Approximate values from a learned model for known or invented materials (not simulated directly).

ML-r2SCAN meta-GGA run on Sr in Rh at 550 K finished: free energy of segregation to grain boundaries = -1.8 eV
ML-r²SCAN+rVV10 run on C6H12PN3 (P1) finished: hole mass = 4 m_e
ML-r²SCAN+rVV10 with HSE06 band edges run on LaAlO3(10−14)/Pb(111) interface finished: electron barrier = 1.4 eV
ML-r²SCAN+rVV10 run on C8H11N3O6S (P-1) finished: hole mass = 12 m_e
ML-r2SCAN meta-GGA run on Ba2La2TcNi2Ir (P2221) finished: plasma frequency = 1.9 eV
ML-r2SCAN meta-GGA run on BaPd2In (R-3m) finished: bulk modulus = 53 GPa
ML-r2SCAN meta-GGA run on Sr4Ba3Mg (P4/mmm), (101)-oriented surface finished: work function = 2.5 eV
ML-r2SCAN meta-GGA run on Zr3Rh2Sb (Pmc21), V_Zr[0] center, zirconium chemical potential at its upper limit finished: defect formation energy = 2.1 eV